| compound | symmetry | case | theory | remark | (+/0) charge transition level above the VBM [eV] |
|---|---|---|---|---|---|
| SnBr4 | Fdd2 | Se on Br's site | ML-HSE06 | further charges may be stable | 1.33 |
| tetragonal LaCuOS (lanthanum copper oxysulfide) | P4/nmm | point defect Zr_La | ML-r2SCAN with HSE06 band edges | further charges may be stable | 1.71 |
| triclinic Ba4Si4C3 | P1 | point defect Y_Ba | ML-HSE06 | further charges may be stable | 0.85 |
| KSr2Mg4P7 | P-3m1 | Sr on P's site | ML-HSE06 | further charges may be stable | 0.97 |
| orthorhombic Mg2Ag2GeS5 | Ama2 | point defect Al_Mg | ML-HSE06 | further charges may be stable | 2.08 |
| orthorhombic BaPr2Sc2O7 | Pnma | point defect La_Ba | ML-DD-RSH-CAM | further charges may be stable; 4f levels left out | 5.87 |
| orthorhombic SrSi2O5 | Pnma | point defect O_i | ML-r2SCAN with HSE06 band edges | further charges may be stable | 1.25 |
| cubic B4As3P | P-43m | point defect As_B | ML-HSE06 | further charges may be stable | 1.28 |
| tetragonal GeS2 (germanium disulphide) | I41/acd | point defect Sb_Ge | ML-HSE06 | further charges may be stable | 1.81 |
| orthorhombic Lu2WO6 | P212121 | vanadium-for-Lu substitution | ML-r2SCAN with HSE06 band edges | further charges may be stable | 2.90 |
| CaF2 | P42/mnm | F vacancy | ML-DD-RSH-CAM | further charges may be stable | 8.80 |
| LiZn2GaS4 | I-42m | Si on Ga's site | ML-HSE06 | further charges may be stable | 3.43 |
| monoclinic Sc2(SeO3)2(SeO4) | P21/c | point defect F_O | ML-DD-RSH-CAM | further charges may be stable | 3.85 |
| trigonal BaInGaF6 | P3m1 | point defect Si_Ga | ML-r2SCAN with HSE06 band edges | further charges may be stable | 3.93 |
| rhombohedral Sb2Te2S | R3m | point defect Ge_Sb | ML-r2SCAN+rVV10 with HSE06 band edges | further charges may be stable | 0.14 |
| monoclinic NaNb3In4O13 | P21/m | point defect Nb_In | ML-r2SCAN with HSE06 band edges | further charges may be stable | 2.15 |